Rough figures, taken from calculations and perturbed at random

wurtzite GaN, S occupying one N site and the C-on-N substitution on neighbouring sites by approximate HSE06 -> fixed-charge binding energy for C_N(-1) + S_N(+1) → C_N–S_N(0) 0.64 eV
monoclinic HfO2, sulfur in place of one oxygen atom paired with titanium substituting for hafnium by approximate HSE06 -> Fermi-level-dependent binding energy at the conduction band's bottom 0.34 eV
diamond cubic Si, As occupying one Si site adjacent to the Ni_i defect by approximate HSE06 -> energy lowering upon pairing, As_Si(+1) + Ni_i(0) → As_Si–Ni_i(+1) -0.84 eV
Hf0.5Zr0.5O2 in hafnia's polar orthorhombic form, with Hf and Zr in alternate (001) planes, complex of an Al atom occupying a Zr site and a V_O vacancy by approximate HSE06 -> pair binding energy for a Fermi level at the conduction band's bottom -0.4 eV
β-Ga2O3 (space group C2/m), aluminum in place of one gallium atom paired with calcium on the gallium site by approximate HSE06 -> fixed-charge binding energy for Al_Ga(0) + Ca_Ga(-1) → Al_Ga–Ca_Ga(-1) -0.15 eV
wurtzite BeO, complex of fluorine replacing an oxygen atom and a hydrogen interstitial by approximate HSE06 (remark: some electrons of F_O–H_i(-4) may be the host's own; F_O–H_i(-4) may not be converged; some electrons of F_O(-3) may be the host's own) -> stabilization energy of the pair in F_O(-3) + H_i(-1) → F_O–H_i(-4) 0.06 eV
4H-SiC (space group P63mc), Al on the Si site paired with substitutional N on the C sublattice by approximate HSE06 -> binding energy at E_F = the valence band's top 0.71 eV
monoclinic ZrO2, Y substituting for Zr in the first coordination shell of the F-on-O substitution by approximate HSE06 (remark: the host may rearrange around Y_Zr(+1)) -> equilibrium binding energy at the host's own trapped hole's level -0.19 eV
bixbyite In2O3, Al_In substitutional defect and Si substituting for In on neighbouring sites by approximate HSE06 (remark: the host may rearrange around Al_In–Si_In(+3)) -> charge-conserving binding energy for Al_In(+1) + Si_In(+1) + h⁺ → Al_In–Si_In(+3) 0.98 eV